Read every value below as a machine-learned estimate of what the stated method would give, not as a calculation or measurement. Some random noise has been added.

The predicted interface segregation energy (referenced to the dopant inside the semiconductor, negative if the best interface site attracts it) for N on a host lattice site at an interface site in the VGe2/Si(001) stack (remark: an idealized interface), using ML-r2SCAN, is -4.1 eV.
Question: For the first-neighbour pair formed by one Ag atom in an interstitial position and the Ni_i defect in SiGe (F-43m), what is the defect binding energy (pair and separate parts all uncharged, positive means bound) in ML-HSE06? Answer: 0.7 eV.
Using ML-HSE06, we find that the trap binding energy (last interstitial only, all species neutral, positive if trapped) for the complex formed when the Ni interstitial joins the vacancy-centred Sb2V cluster in Ge (Fd-3m) is 2.53 eV.
For N on a host lattice site immediately neighbouring the Sn_Ge substitutional defect in Ge (Fd-3m), ML-HSE06 gives the pairing energy (isolated neutral defects minus neutral pair, positive if bound) as about 1.0 eV.
Result for a substitutional Li atom next to a single F interstitial in germanium (remark: all defects neutral), ML-HSE06 level, binding energy: about 1.7 eV.
With ML-r2SCAN+rVV10, the work of separation after relaxation for a film of Rh(001) on In2O3(110) (bixbyite structure) with 5.5e14 atoms/cm² of F at the interface (remark: this method failed a lab check: a work of adhesion's change between two substrates) is 1.61 J/m².
For a system consisting of Ir(001) in contact with rutile-type RuO2(110) across an interface containing B at 7.7 atoms per nm² (remark: not checked against measurements), the ML-r2SCAN relaxed interfacial work of separation is about 2.1 J/m2.
For S at a site normally held by Te paired with interstitial Sc at nearest-neighbour distance in CdTe, ML-HSE06 gives the binding energy (drop in energy from two distant neutral defects to one neutral pair) as about 0.42 eV.
The value we adopt for the ML-r2SCAN+rVV10 relaxed work of separation of the Ag(111)-on-matlockite-type LaOBr(001) interface carrying Ti at 0.58 monolayer coverage (remark: this method failed a lab check: a work of adhesion's change between two substrates) is 0.9 J/m².
